ML-r2SCAN+rVV10 predicts that amorphous Zn<sub>0.65</sub>W<sub>0.26</sub>Ge<sub>0.09</sub>O<sub>1.61</sub> (remark: a learned potential made the glass) has a mass density of 5.87 g/cc.
ML-r2SCAN+rVV10 gives amorphous Y<sub>0.71</sub>Hf<sub>0.29</sub>O<sub>1.65</sub> (remark: a learned potential made the glass) a mass density of 6.42 g/cc.
ML-r2SCAN+rVV10 predicts that amorphous Ta<sub>0.59</sub>B<sub>0.25</sub>La<sub>0.16</sub>O<sub>2.09</sub> (remark: a learned potential made the glass) has a mass density of 6.48 g/cc.
ML-r2SCAN+rVV10 gives amorphous La<sub>0.46</sub>Al<sub>0.34</sub>Si<sub>0.2</sub>O<sub>1.6</sub> (remark: a learned potential made the glass) a mass density of 4.70 g/cc.